Surrogate-model predictions

When Mo on Ga's site next to interstitial Cu in wurtzite GaN (P63mc) is calculated with ML-estimated DFT-HSE06, the E$_{b}$ (positive = bound) for Fermi level at the conduction band minimum is 0.98 eV.
We ran ML-DFT-HSE06 on phosphorus on the hafnium site complexed with zirconium on the hafnium site (P$_\text{Hf}$–Zr$_\text{Hf}$) in baddeleyite-type hafnium oxide and found that its E$_{b}$ (positive = bound) for P$_\text{Hf}$ (q = +1) + Zr$_\text{Hf}$ (q = 0) -> (P$_\text{Hf}$–Zr$_\text{Hf}$) (q = +1) is 0.07 eV.
When Nb on Al's site next to Si on Al's site in α-Al2O3 (R-3c) is calculated with ML-estimated DFT-HSE06, the E$_{b}$ (positive = bound) for neutral pair from neutral constituents is 1.48 eV.
We ran estimated DFT-HSE06 on chlorine on the carbon site complexed with a sodium interstitial defect (Cl$_\text{C}$–Na$_\text{i}$) in 4H-silicon carbide and found that its E$_{b}$ (positive = bound) for Cl$_\text{C}$ (q = +2) + Na$_\text{i}$ (q = +1) -> (Cl$_\text{C}$–Na$_\text{i}$) (q = +3) is -0.58 eV.
When arsenic on the nitrogen site complexed with silicon on the aluminum site (As$_\text{N}$–Si$_\text{Al}$) in wurtzite aluminum nitride is calculated with estimated DFT-HSE06, the E$_{b}$ (positive = bound) for neutral pair from neutral constituents is 0.48 eV.
We ran surrogate DFT-HSE06 on interstitial Fe next to interstitial Fe in C (Fd-3m) and found that its E$_{b}$ (positive = bound) for Fe$_\text{i}$ (q = 0) + Fe$_\text{i}$ (q = 0) -> (Fe$_\text{i}$–Fe$_\text{i}$) (q = 0) is 1.87 eV.
We ran ML-estimated DFT-HSE06 on Ge on B's site next to Sc on B's site in h-BN (P63/mmc) and found that its E$_{b}$ (positive = bound) for Ge$_\text{B}$ (q = -1) + Sc$_\text{B}$ (q = -1) -> (Ge$_\text{B}$–Sc$_\text{B}$) (q = -2) is 0.26 eV.